A fitted model's guesses

ML-DFT-HSE06 predicts that Co1 Er2 O14 Te2 Ti2 (P$\bar{1}$) (remark: 4f levels left out) has a predicted energy band gap of 3.6 eV.
ML-r2SCAN+rVV10 predicts that Ag3ScHfTe4 (P-43m) has a CBM effective mass of 1.1 m0.
ML-r2SCAN with HSE06's shift predicts that glassy Nb$_{12.3}$Ge$_{7.4}$Ti$_{6.8}$La$_{5.8}$O$_{67.7}$ (remark: a learned potential made the glass; this method failed a lab check) has a predicted E$_{Tauc}$ of 4.3 eV.
ML-DFT-r2SCAN predicts that Ga2 Mn1 S4 Sn1 (P4$_1$2$_1$2) has a G-modulus of 23 GPa.